Machine-learning estimates, not calculations

estimated r2SCAN+rVV10 run on Re (0001)/YF3 (001) (β-YF3 type) (remark: this method failed a lab check: a work of adhesion's change between two substrates) finished: W_sep = 0.67 J/m^2
estimated r2SCAN+rVV10 run on chalcopyrite CaGeN2 (100) on a rhombohedral KErTe2 (10-11) substrate finished: W_sep = 0.85 J/m^2
estimated r2SCAN+rVV10 run on La (111)/C-terminated Ti3AlC (001) (antiperovskite type) (remark: this method has passed no lab check, and failed one on pairs that react) finished: W_sep = 2.3 J/m^2
estimated r2SCAN+rVV10 run on hexagonal close-packed Lu (10-10) on a monoclinic AlGa3N4 (010) [wurtzite (11-20)] substrate (remark: this method failed a lab check: work of separation) finished: W_sep = 3.09 J/m^2
estimated r2SCAN+rVV10 run on Ir (001)/Pt-terminated PtCoO2 (0001) (delafossite type) (remark: this method has passed no lab check, and failed one on pairs that react) finished: W_sep = 5.92 J/m^2
estimated r2SCAN+rVV10 run on cubic LaPt2 (110) on a monoclinic TaSe3 (001) substrate finished: W_sep = 1.57 J/m^2
estimated r2SCAN+rVV10 run on cubic Laves phase YNi2 (110) on a t-ZrO2 (100) substrate (remark: this method failed a lab check: work of separation) finished: W_sep = 2.37 J/m^2
estimated r2SCAN+rVV10 run on orthorhombic Ni2Si (101) on a trigonal SrGeTeO6 (11-22) substrate (remark: this method failed a lab check: work of separation) finished: W_sep = 1.89 J/m^2